Values estimated by a neural network:

Calculations on monolayer HfSe2 on Tl(10-10) with ML-r2SCAN+rVV10 yield an unrelaxed separation energy per unit area of 0.48 J/m2.
With ML-DFT-r2SCAN, we obtain for Ca<sub>5</sub>Ge<sub>10</sub>Pt<sub>4</sub>Rh<sub>6</sub> (0001) (P-31m) a workfunction of 3.96 eV.
Calculations on MgHgS<sub>2</sub> (10-17) (R-3m) with an ML model of the study of adsorption in HSE06 (starting from r2SCAN's structures) yield a ΔE_H* (HSE06) of 0.80 eV.
Calculations on Sr3PdNbN4 (P212121) with ML-DFT-r2SCAN yield a formation enthalpy of -1.01 eV atom⁻¹.
With ML-DFT-r2SCAN, we obtain for La<sub>5</sub>MgAl<sub>3</sub> (P6<sub>3</sub>/mcm) an elastic shear modulus of 23.2 GPa.
With ML-DFT-HSE06, we obtain for Am<sub>2</sub>W<sub>3</sub>O<sub>12</sub> (C2/c) an electronic dielectric constant of 3.89.
Calculations on K<sub>2</sub>ZnH<sub>4</sub> (I4/mmm) (300 K) with ML-DFT-r2SCAN yield a k<sub>L</sub> (no isotope scattering) of 3.7 W m⁻¹ K⁻¹.
Calculations on a-Te<sub>0.51</sub>S<sub>0.23</sub>Ge<sub>0.19</sub>As<sub>0.07</sub> with ML-DFT-HSE06 (remark: a learned potential made the glass) yield a predicted E<sub>g</sub> excluding tail states of 1.60 eV.
With ML-DFT-r2SCAN, we obtain for a-Mg<sub>0.53</sub>Si<sub>0.36</sub>Ta<sub>0.11</sub>O<sub>1.52</sub> (remark: a learned potential made the glass) a predicted E<sub>g</sub> including tail states of 4.18 eV.
With ML-r2SCAN with HSE06 band edges, we obtain for a substitutional nitrogen impurity at the oxygen site in CsLuO<sub>2</sub> (I-42d) (in the growth environment that most promotes this defect) (remark: further charges may be stable) a defect formation energy at mid-gap of 2.20 eV.
With ML-DFT-r2SCAN, we obtain for InAl<sub>2</sub> (151) (Cmmm) a surface energy per unit area of 0.62 J/m2.
With ML-DFT-HSE06, we obtain for a substitutional molybdenum impurity at the tantalum site in AlTaO<sub>4</sub> (C2/m) (remark: further charges may be stable) a (1+/0) defect level above the top of the valence band of 3.24 eV.
With ML-HSE06 with spin-orbit coupling where it matters, averaged at 300 K, we obtain for Be<sub>3</sub>As<sub>2</sub> (Ia-3) an average hole effective mass (HSE06) of 0.315 m0.
Calculations on Rh<sub>3</sub>Au<sub>8</sub> (C2/m) with ML-DFT-r2SCAN yield an intraband plasma frequency of 3.86 eV.
Calculations on a-Te<sub>0.78</sub>Si<sub>0.22</sub> with an ML model of a learned potential yield a ρ<sub>mass</sub> of 4.74 g/cm3.
Calculations on an amorphous SiO<sub>2</sub>/HfO<sub>2</sub> gate stack with 75% Ti–25% Yb oxide dipole layer with ML-DFT-r2SCAN (remark: a learned potential made the glass; this method failed a lab check; the HfO2 is largely crystalline) yield a shift in threshold voltage of -0.066 V.